Crystal; Symmetry; Case; Theory; Remark; Result
MgAsO3; P-31m; -; ML-r2SCAN+U; without LO-TO splitting; top zone-centre optical mode 827 cm^-1
gold aluminum tin telluride AuAlSnTe4; I-4; -; ML-HSE06+D3; -; enthalpy of formation -0.25 eV per atom
bilayer of CoPbF4; -; -; ML-r2SCAN+rVV10; this method failed a lab check; separation work 0.393 J/m2
V-Ga-Ag-Bi compound V6Ga13Ag3Bi4; C2/m; (20-1)-oriented surface; ML-DFT (r2SCAN); -; E_surf 0.69 J/m2
a-Bi2O3-TeO2 (molar ratio 63.9:36.1); -; -; ML-r2SCAN+rVV10; a learned potential made the glass; dens. 7.81 g/cm³
a-In2O3-TeO2-TiO2 (molar ratio 75.4:15.8:8.8); -; -; ML-DFT (r2SCAN); a learned potential made the glass; static dielectric constant ε0 17.2
AlSb/InAs0.9375Sb0.0625 on InAs(001); -; -; ML-HSE06 + SOC; this method failed a lab check; valence band offset of AlSb with respect to InAs0.9375Sb0.0625 0.15 eV
WIrTlO5F; P-1; -; ML-DFT (r2SCAN); -; predicted electronic band gap 0.11 eV